osmium(0001) on top of Sr-terminated strontium molybdate(IV) (001) by ML-r2SCAN+rVV10 (remark: this method failed a lab check) -> work of separation W_sep 1.5 J/m²
Ni(111) on KMgF3(110) (cubic perovskite structure) by ML-r2SCAN+rVV10 (remark: this method failed a lab check) -> work of separation W_sep 0.6 J/m²
Rh(111) on LiGaO2(100) (β-NaFeO2 structure) by ML-r2SCAN+rVV10 (remark: this method failed a lab check) -> work of separation W_sep 2.0 J/m²
indium(101) on top of tantalum(V) nitride (011) by ML-r2SCAN+rVV10 (remark: this method failed a lab check) -> work of separation W_sep 0.8 J/m²
palladium(111) on top of nickel monosilicide (011) by ML-r2SCAN+rVV10 (remark: this method failed a lab check) -> work of separation W_sep 4.0 J/m²
molybdenum(110) on top of vanadium pentoxide (001) by ML-r2SCAN+rVV10 (remark: this method failed a lab check) -> work of separation W_sep 2.6 J/m²
copper(001) on top of vanadium nitride (001) by ML-r2SCAN+rVV10 (remark: this method failed a lab check) -> work of separation W_sep 1.9 J/m²
Ru(0001) on Al-ended AlB2(0001) (aluminium diboride structure) by ML-r2SCAN+rVV10 (remark: this method failed a lab check) -> work of separation W_sep 4.4 J/m²
CuAu(101) on top of lead(II) oxide (001) by ML-r2SCAN+rVV10 (remark: this method failed a lab check) -> work of separation W_sep 0.7 J/m²
niobium(110) on top of quartz-type germanium dioxide (0001) by ML-r2SCAN+rVV10 (remark: this method failed a lab check) -> work of separation W_sep 3.1 J/m²
tin(100) on top of bismuth oxychloride (001) by ML-r2SCAN+rVV10 (remark: this method failed a lab check) -> work of separation W_sep 0.3 J/m²
Sb(0001) on KBr(001) (rock salt structure) by ML-r2SCAN+rVV10 (remark: this method failed a lab check) -> work of separation W_sep 0.2 J/m²
aluminum(111) on top of SrO-terminated strontium titanate (001) by ML-r2SCAN+rVV10 (remark: this method failed a lab check) -> work of separation W_sep 0.9 J/m²
Au(111) on NiGe(011) (MnP structure) by ML-r2SCAN+rVV10 (remark: this method failed a lab check) -> work of separation W_sep 2.0 J/m²
thallium(0001) on top of vanadium carbide (001) by ML-r2SCAN+rVV10 (remark: this method failed a lab check) -> work of separation W_sep 1.0 J/m²
Tl(0001) on SiC(110) (zinc blende structure) by ML-r2SCAN+rVV10 (remark: this method failed a lab check) -> work of separation W_sep 1.3 J/m²